Within ML-r2SCAN+rVV10, Mg₂SiO₄(101) on an OsAs₂(101) substrate (remark: this method failed a lab check) is found to have a W_sep of 1.23 J/m².
Ni₃S₂(101̄1) on a GeS(001) substrate was studied in ML-r2SCAN+rVV10 (remark: this method failed a lab check), where its W_sep equals 0.65 J/m².
GeS(100) on a CaMoO₄(112) substrate was studied in ML-r2SCAN+rVV10 (remark: this method failed a lab check), where its W_sep equals 0.35 J/m².
Within ML-r2SCAN+rVV10, P-4m2 Si3Ge(210) [diamond structure (310)] on Pm-3m NbO(110) (remark: this method failed a lab check) is found to have a W_sep of 2.21 J/m².
Within ML-r2SCAN+rVV10, ZrB₂(0001) on a Mg(0001) substrate (remark: this method failed a lab check) is found to have a W_sep of 3.88 J/m².
Within ML-r2SCAN+rVV10, Bi(0001) on a MoSi₂(101) substrate (remark: this method failed a lab check) is found to have a W_sep of 1.06 J/m².
Within ML-r2SCAN+rVV10, HfSiS(001) on a CaMg₂Bi₂(0001) substrate (remark: this method failed a lab check) is found to have a W_sep of 0.51 J/m².
Within ML-r2SCAN+rVV10, I4/mmm MoSi2(001) on P21/c Co2Al9(011) (remark: this method failed a lab check) is found to have a W_sep of 3.04 J/m².
Within ML-r2SCAN+rVV10, CaO₂H₂(0001) on an Y₂C₃(100) substrate (remark: this method failed a lab check) is found to have a W_sep of 1.01 J/m².
Within ML-r2SCAN+rVV10, ZrSi₂(021) on a BaHfN₂(001) substrate (remark: this method failed a lab check) is found to have a W_sep of 0.85 J/m².
Nb₃Si₂(100) on a Ga₃PO₇(112̄0) substrate, coincidence cell 2 was studied in ML-r2SCAN+rVV10 (remark: this method failed a lab check), where its W_sep equals 3.05 J/m².
Within ML-r2SCAN+rVV10, Mg(0001) on an AgInSe₂(110) substrate, coincidence cell 2 (remark: this method failed a lab check) is found to have a W_sep of 0.96 J/m².
cubic TaN(100) on a Ta₃N₅(110) substrate was studied in ML-r2SCAN+rVV10 (remark: this method failed a lab check), where its W_sep equals 2.28 J/m².
Within ML-r2SCAN+rVV10, P63/mcm Zr5Al3C(10-10) on I-42d CuInS2(110) (remark: this method failed a lab check) is found to have a W_sep of 2.12 J/m².
AgAlO₂(101̄0) on a WS₂(0001) substrate was studied in ML-r2SCAN+rVV10 (remark: this method failed a lab check), where its W_sep equals 0.39 J/m².
Within ML-r2SCAN+rVV10, P-3m1 MgBr2(0001) on P-3m1 BaMg2As2(10-11) (remark: this method failed a lab check) is found to have a W_sep of 0.22 J/m².
Within ML-r2SCAN+rVV10, Fd-3m ZnGa2O4(110) on P-4m2 Ga2AsP(100) [zincblende (110)] (remark: this method failed a lab check) is found to have a W_sep of 1.30 J/m².
Within ML-r2SCAN+rVV10, LaZn(110) on a rhombohedral Al₂O₃(011̄2) substrate, coincidence cell 2 (remark: this method failed a lab check) is found to have a W_sep of 1.47 J/m².
Within ML-r2SCAN+rVV10, ThS₂(001) on a SrMg₂N₂(0001) substrate (remark: this method failed a lab check) is found to have a W_sep of 1.14 J/m².
Within ML-r2SCAN+rVV10, Gd₂Sn₂O₇(110) on a SrCaSi(001) substrate (remark: this method failed a lab check) is found to have a W_sep of 1.71 J/m².
Nb₂Se₉(001) on an AlB2-type YSi₂(101̄0) substrate was studied in ML-r2SCAN+rVV10 (remark: this method failed a lab check), where its W_sep equals 0.84 J/m².
Within ML-r2SCAN+rVV10, NiSi₂(111) on a fcc Lu(110) substrate (remark: this method failed a lab check) is found to have a W_sep of 3.41 J/m².
Within ML-r2SCAN+rVV10, Pnnm CuSe2(010) on C2/m Lu2Si2O7(010) (remark: this method failed a lab check) is found to have a W_sep of 0.51 J/m².
Within ML-r2SCAN+rVV10, P63/mmc Ti3SiC2(0001) on P3221 SiO2(10-10) (remark: this method failed a lab check) is found to have a W_sep of 4.02 J/m².